Surrogate-model predictions for known or invented materials.

| formula | symmetry | method | Abbe number |
|---|---|---|---|
| monoclinic Ca₃Ti₃V₆Pt₃WO₃₀ | P2 | ML-r²SCAN shifted to the HSE06 gap | 8.7 |
| orthorhombic LuSc(AsO₄)₂ | Pbca | ML-r²SCAN shifted to the HSE06 gap | 51.5 |
| monoclinic CsYS₃O₁₁ | P2₁/c | ML-r²SCAN shifted to the HSE06 gap | 74 |
| rhombohedral FrBe₂(BO₃)F₂ | R32 | ML-r²SCAN shifted to the HSE06 gap | 91 |
| tetragonal sodium yttrium niobium oxide Na₄Y₃NbO₈ | P4mm | ML-r²SCAN+U shifted to the HSE06 gap | 13.8 |
| triclinic Ba₃₂YMg₂NO₃₄ | P1̄ | ML-r²SCAN shifted to the HSE06 gap | 17.1 |
| Fr3La3Tl2V2O12 | P2 | ML-r²SCAN shifted to the HSE06 gap | 24.8 |
| trigonal barium titanium molybdenum oxide BaTiMoO₆ | P3̄1c | ML-r²SCAN shifted to the HSE06 gap | 16.9 |
| LiSr3NbO6 | P1 | ML-r²SCAN shifted to the HSE06 gap | 33.6 |
| rhombohedral radium gallium bromide RaGa₂Br₆ | R3 | ML-r²SCAN+rVV10 shifted to the HSE06 gap | 22.5 |
| trigonal manganese copper iron fluoride MnCuFeF₆ | P3̄1c | ML-r²SCAN+U shifted to the HSE06 gap | 15.5 |
| triclinic Mn₃FeCo₂Sn₃F₁₈ | P1̄ | ML-r²SCAN+U shifted to the HSE06 gap | 30.1 |
| DyCuB5O10 | Ibam | ML-r²SCAN shifted to the HSE06 gap | 71 |
| rhombohedral CsHf₂(AsS₄)₃ | R3̄c | ML-r²SCAN shifted to the HSE06 gap | 10.0 |
| monoclinic rubidium gold fluoride RbAu₂F₇ | C2/c | ML-r²SCAN shifted to the HSE06 gap | 31.9 |
| C7H4ONI | P21 | ML-r²SCAN+rVV10 shifted to the HSE06 gap | 11.9 |